Values estimated by a neural network for materials that may not exist.

Calculations on the (103) surface of Bi2Mn2Ba (No. 139) (from the bulk band edges) with ML-HSE06 hybrid DFT yield an ionization potential of 3.92 eV.
With ML-r2SCAN meta-GGA, we obtain for the (20-1) surface of MgCu2SiSe2S2 (No. 5) (from the bulk band edges) an ionization potential of 5.26 eV.
Calculations on the (001) surface of ZnErAsO (No. 129) (from the bulk band edges) with ML-r2SCAN meta-GGA (remark: 4f levels left out) yield an ionization potential of 4.75 eV.
With ML-r2SCAN meta-GGA, we obtain for the (10-10) surface of SiO2 (No. 182) (from the bulk band edges) an ionization potential of 9.16 eV.
With ML-r2SCAN meta-GGA, we obtain for the (010) surface of BiMg2O6V (No. 63) (from the bulk band edges) an ionization potential of 7.34 eV.
Calculations on the (151) surface of MoTiF8 (No. 65) (from the bulk band edges) with ML-HSE06 hybrid DFT yield an ionization potential of 8.83 eV.
With ML-r2SCAN+rVV10, we obtain for the (110) surface of CaPb2MgTe2O12 (Cmm2) (from the bulk band edges) an ionization potential of 7.61 eV.
Calculations on the (101) surface of PaBa2K3O6 (No. 12) (from the bulk band edges) with ML-HSE06 hybrid DFT yield an ionization potential of 4.18 eV.
With ML-HSE06 hybrid DFT, we obtain for the (100) surface of tetragonal NbO5P (from the bulk band edges) an ionization potential of 10.09 eV.
Calculations on the (22-1) surface of Hg6GaSr3As7 (No. 9) (from the bulk band edges) with ML-r2SCAN+rVV10 yield an ionization potential of 4.21 eV.
Calculations on the (11-20) surface of ordered GaAs0.5P0.5 (No. 160) (from the bulk band edges) with ML-r2SCAN meta-GGA yield an ionization potential of 5.21 eV.
With ML-HSE06 hybrid DFT, we obtain for the (001) surface of KEuCr2O8 (C2/m) (from the bulk band edges) an ionization potential of 6.86 eV.
With ML-r2SCAN meta-GGA, we obtain for the (001) surface of CsSi3BP4 (No. 11) (from the bulk band edges) an ionization potential of 2.12 eV.
Calculations on the (011) surface of ZrO5C2 (No. 62) (from the bulk band edges) with ML-HSE06 hybrid DFT yield an ionization potential of 8.60 eV.
Calculations on the (10-14) surface of MgHfB2O6 (No. 148) (from the bulk band edges) with ML-r2SCAN meta-GGA yield an ionization potential of 7.95 eV.
Calculations on the (100) surface of ordered ZrBr0.5Cl2.5 (No. 38) (from the bulk band edges) with ML-r2SCAN+rVV10 yield an ionization potential of 4.64 eV.
Calculations on the (0001) surface of SiAsSe3 (No. 148) (from the bulk band edges) with ML-r2SCAN meta-GGA yield an ionization potential of 5.34 eV.
With ML-HSE06 hybrid DFT, we obtain for the (101) surface of Nd2O2Se (No. 139) (from the bulk band edges) (remark: 4f levels left out) an ionization potential of 3.98 eV.
With ML-HSE06 hybrid DFT, we obtain for the (22-1) surface of ordered Zr0.5Ti0.5O2 (No. 5) (from the bulk band edges) an ionization potential of 8.25 eV.
With ML-HSE06 hybrid DFT, we obtain for the (221) surface of PbSn2NbTi2F18 (No. 221) (from the bulk band edges) an ionization potential of 6.44 eV.
Calculations on the (001) surface of BiNiO5Sb (No. 2) (from the bulk band edges) with ML-HSE06 hybrid DFT yield an ionization potential of 6.14 eV.
With ML-HSE06 hybrid DFT, we obtain for the (010) surface of Al2FeBiO6 (No. 15) (from the bulk band edges) an ionization potential of 7.22 eV.
With ML-HSE06 hybrid DFT, we obtain for the (0001) surface of KGaHgF4 (R3c) (from the bulk band edges) an ionization potential of 5.96 eV.
Calculations on the (11-1) surface of Mn2Er2H6O9 (No. 2) (from the bulk band edges) with ML-HSE06 hybrid DFT (remark: 4f levels left out) yield an ionization potential of 6.20 eV.